ML estimates for known or invented materials.

Compound & Symmetry & Case & Theory & Upper cut-off frequency enclosing 50% of the integrated spectral thermal conductivity κ(ω) [cm⁻¹] \\
\hline
Zn$_2$Si$_2$AsSb$_3$ & C2 & at 300 K & ML-r2SCAN & 40 \\